# Machine-learning estimates for possibly hypothetical materials (not calculations)

compound	space group	method	remark	result
CuGaTi₂O₆	C2/m	ML-r²SCAN	-	ε_inf 5.2
glassy hafnium calcium oxynitride (Hf₀.₈₈Ca₀.₁₂O₀.₈₄₄N₀.₆₉₁)	-	ML-r2SCAN with HSE06's shift	a learned potential made the glass; this method failed a lab check	predicted optical gap E_opt from Tauc extrapolation 3.3 eV